# Machine-learning estimates for known or invented materials (not first-principles results)

[ML-r2SCAN+rVV10 with HSE06 band edges] WSSe monolayer (S side down) supported on TiN(110) (remark: this method failed a lab check): n-type SBH = 0.30 eV